Estimates, from a fitted model

For each compound: ML-estimated lattice constant a [ångströms]; ML-estimated total thermal conductivity [W/(cm K)]; ML-estimated formation enthalpy [eV/atom]; ML-estimated rigidity modulus [GPa]
Cr₂In₀.₆₃Cu₀.₃₇Se₄ (Fd-3m, cubic) = 11.2, 0.0208, -0.68, 29
Bi1 Cu1 N3 (R-3, rhombohedral) = 6.9, 0.060, 0.58, 36
Cl1 Hg2 P1 (R-3m, rhombohedral) = 6.4, 0.0109, -0.35, 12
Mn₅Fe₀.₇N₂.₃ (I4/mcm, tetragonal) = 5.17, 0.073, -0.36, 90
Ba3 La1 Na3 O15 P3 (P6₃/m, hexagonal) = 8.4, 0.0151, -3.03, 36
Fe1 Mn1 Nd2 (P4/mmm, tetragonal) = 4.30, 0.0419, 0.01, 17
Co9 Gd1 (Im-3m, cubic) = 9.1, 0.228, -0.08, 69
Ga1 Pd1 Pr1 (I4/mmm, tetragonal) = 6.7, 0.089, -0.86, 24